SiO2-Al2O3-B2O3-La2O3 glass (molar ratio 77.3:12.9:7.4:2.5) | ML-r2SCAN+rVV10 (remark: a learned potential made the glass) | density 2.47 g/cm³
Nb0.5B0.28La0.22O1.69N0.21 glass | ML-r2SCAN+rVV10 (remark: a learned potential made the glass) | density 4.72 g/cm³
Zr51B38Te11 glass | ML-r²SCAN (remark: a learned potential made the glass) | density 6.07 g/cm³
amorphous Ge58Zr42 oxide | ML-r2SCAN+rVV10 (remark: a learned potential made the glass) | density 4.63 g/cm³
amorphous Ta40Si35Sr14Al11 oxide | ML-r2SCAN+rVV10 (remark: a learned potential made the glass) | density 5.04 g/cm³
W59N41 glass | ML-r²SCAN (remark: a learned potential made the glass) | density 15.17 g/cm³
ZnO-MgO-Ga2O3 glass (molar ratio 58:38.3:3.6) | ML-r2SCAN+rVV10 (remark: a learned potential made the glass) | density 4.55 g/cm³
amorphous Zr37Fe31Hf21La11 oxide | ML-r2SCAN+rVV10 (remark: a learned potential made the glass) | density 6.42 g/cm³
Y2O3-MgO-HfO2 glass (molar ratio 30.7:51:18.3) | ML-r2SCAN+rVV10 (remark: a learned potential made the glass) | density 5.25 g/cm³
Sb35S33Zn23Ga9 glass | ML-r2SCAN+rVV10 (remark: a learned potential made the glass) | density 4.86 g/cm³
glassy Zn45Ni35W20 | ML-r²SCAN (remark: a learned potential made the glass) | density 11.01 g/cm³
amorphous In65Zn25W10 oxide | ML-r2SCAN+rVV10 (remark: a learned potential made the glass) | density 6.76 g/cm³
glassy W49P21Si17Cu13 | ML-r²SCAN (remark: a learned potential made the glass) | density 12.44 g/cm³
HfO2-Al2O3-MgO-ZrO2 glass (molar ratio 66.3:12.4:14.6:6.7) | ML-r2SCAN+rVV10 (remark: a learned potential made the glass) | density 7.55 g/cm³
Te57Se34Ge9 glass | ML-r2SCAN+rVV10 (remark: a learned potential made the glass) | density 5.19 g/cm³
ZrO2-TiO2-SiO2 glass (molar ratio 43:36:21) | ML-r2SCAN+rVV10 (remark: a learned potential made the glass) | density 4.24 g/cm³